Machine-learning estimates, not calculations

## HfZrO4, interstitial Mn atoms in the +2 charge state, ordered ferroelectric
ML-predicted HSE06 results
migration energy: 2.48 eV

## wurtzite GaN, Mn_Ga substitution paired with Mn replacing a Ga atom
ML-estimated HSE06 results
remark: shallow levels aren't counted
(+2/+1) level measured from the valence band maximum: 0.47 eV

## B1 MgO, Cd_Mg-Ga_Mg pair
ML-HSE06 results
remark: shallow levels aren't counted
transition level above valence band (+1/-1): 5.63 eV

## 2H-WSe2 (P63/mmc), As_Se-Hf_W complex
ML-HSE06 results
binding energy (positive if they attract) (As_Se(-1) + Hf_W(-1) → As_Se–Hf_W(-2)): -0.41 eV

## 4H-SiC (P63mc), interstitial Fe beside Fe replacing a Si atom
ML-predicted HSE06 results
remark: shallow levels aren't counted
0/-1 level relative to the VBM: 2.48 eV

## tetragonal rutile SnO2, complex of the Zn_Sn substitutional defect and W on the Sn sublattice at nearest-neighbour separation
estimated HSE06 results
fixed-charge binding energy for W_Sn(+2) + Zn_Sn(0) → W_Sn–Zn_Sn(+2): 0.64 eV

## bixbyite Sc2O3, extra Cr atom between lattice sites directly beside In on the Sc sublattice
estimated HSE06 results
remark: shallow levels aren't counted
ε(+3/+2) above the valence band maximum: 1.87 eV

## BeO (P63mc), vacancy-mediated S diffusion, wurtzite, on O's site, paired with a vacancy of O, charge 0
ML-predicted r2SCAN results
activation energy for migration: 5.19 eV

## silicon, Al substituting for Si in the first coordination shell of the Re_Si substitutional defect
surrogate HSE06 results
binding energy (positive if they attract) (Al_Si(-1) + Re_Si(+3) → Al_Si–Re_Si(+2)): 1.59 eV

## crystalline InGaZnO4, with Ga and Zn ordered in rows, Ti on interstitial sites [+3]
surrogate r2SCAN results
hopping barrier for long-range diffusion: 1.34 eV

## α-Al2O3, substitutional Sc on the Al site adjacent to Mg substituting for Al
surrogate HSE06 results
binding energy of the 0 complex: 0.24 eV

## HfO2, interstitial Fe atom with charge 0, polar orthorhombic
ML-estimated r2SCAN results
energy barrier for diffusion (excluding formation): 1.78 eV

## bixbyite In2O3, Cl_O substitutional defect as a nearest neighbour of one Ga atom in place of a host In atom
ML-HSE06 results
charge-conserving binding energy for Cl_O(+1) + Ga_In(0) → Cl_O–Ga_In(+1): 0.41 eV

## cuprite (Cu2O), nearest-neighbor pair of tin at a copper site and scandium replacing a copper atom
estimated HSE06 results
remark: shallow levels aren't counted
+3/+2 ionization level above the VBM: 0.44 eV

## hafnon, HfSiO4, Ga on Si's site next to Mo on Hf's site
estimated HSE06 results
remark: shallow levels aren't counted
thermodynamic charge transition level (-2/-3) from the valence band: 6.75 eV

## monoclinic ZrO2, nearest-neighbor pair of a Ta_Zr substitution and substitutional sodium on the zirconium sublattice
ML-estimated HSE06 results
Fermi-level-dependent binding energy at mid-gap: 0.75 eV

## TaC (Fm-3m), Re(Ta) diffusing via V(Ta), rock-salt
surrogate r2SCAN results
activation energy for migration: 4.97 eV

## quartz-type GeO2, single Sc atom replacing Ge immediately neighbouring substitutional Be on the Ge site
surrogate HSE06 results
E_B (neutral): 1.76 eV

## ZnSe (F-43m), Sn(i) in charge state +1, zinc-blende
estimated r2SCAN results
rate-limiting migration barrier: 0.85 eV

## rhombohedral LaAlO3 (R-3c), C occupying one O site in the first coordination shell of substitutional Ta on the Al site
surrogate HSE06 results
binding energy (positive if they attract) (between neutral defects): 4.66 eV

## Si2N2O, Sn_i with charge +4, orthorhombic
ML-predicted HSE06 results
migration barrier: 1.42 eV

## A-La2O3, single N interstitial with the Y-on-La substitution as its nearest neighbour
estimated HSE06 results
binding energy of the pair in charge state +3: 0.58 eV

## rutile TiO2, one F atom in place of a host O atom with Lu on the Ti sublattice as its nearest neighbour
estimated HSE06 results
binding energy (positive if they attract) (F_O(+1) + Lu_Ti(0) → F_O–Lu_Ti(+1)): 0.09 eV

## zinc-blende InP, K(i) in the +1 charge state
ML-estimated r2SCAN results
migration barrier: 1.16 eV